Estimated by a model fitted to DFT

ML-predicted r2SCAN+rVV10 gives YbHg(100) with a Mg(0001) overlayer an interface separation energy of 1.7 J/m².
ML-predicted r2SCAN+rVV10 gives Pm-3m HfIr3(110) on P4/mmm FePd(001) an interface separation energy of 6 J/m².
ML-predicted r2SCAN+rVV10 gives LaMg3(111) with a V3Ge(110) overlayer an interface separation energy of 2.8 J/m².
ML-predicted r2SCAN+rVV10 predicts that HgIn(01-12) with a ZrGe2(001) overlayer has an interface separation energy of 1.3 J/m².
ML-predicted r2SCAN+rVV10 gives the Li2O(111) (antifluorite type)/Li(110) interface (remark: this method failed a lab check: a work of adhesion's change between two substrates) a work of interfacial separation per unit area of 0.4 J/m².
ML-predicted r2SCAN+rVV10 predicts that AgBr(110) with a ScGe2(021) overlayer (remark: this method failed a lab check: work of separation) has an interface separation energy of 1 J/m².
ML-predicted r2SCAN+rVV10 gives ZnAl2O4(110) with a LaH2(110) overlayer (remark: this method failed a lab check: work of separation) an interface separation energy of 1.5 J/m².
ML-predicted r2SCAN+rVV10 gives NbSe2(0001) with a NbIr(110) overlayer an interface separation energy of 2.3 J/m².
ML-predicted r2SCAN+rVV10 predicts that MgV2O6(001) with a GeS(100) overlayer has an interface separation energy of 0.3 J/m².
ML-predicted r2SCAN+rVV10 predicts that RuP2(010) with a Cu3Al(021) overlayer (remark: this method failed a lab check: work of separation) has an interface separation energy of 2.4 J/m².
ML-predicted r2SCAN+rVV10 gives BeTe(110) with a Ti3InN(100) overlayer (remark: this method failed a lab check: work of separation) an interface separation energy of 1.4 J/m².
ML-predicted r2SCAN+rVV10 gives CoSi2(110) with a MnIr(110) overlayer an interface separation energy of 4.5 J/m².
ML-predicted r2SCAN+rVV10 predicts that tetragonal HfO2(101) with a BiPO4(10-10) overlayer has an interface separation energy of 1.3 J/m².
ML-predicted r2SCAN+rVV10 gives cubic GeTe(100) with a CoCr2O4(100) overlayer an interface separation energy of 1.3 J/m².
ML-predicted r2SCAN+rVV10 predicts that LaPb3(100) with a Nb5Ge3(110) overlayer has an interface separation energy of 2.2 J/m².
ML-predicted r2SCAN+rVV10 gives Mg(10-11) with an AuSn4(001) overlayer an interface separation energy of 1.3 J/m².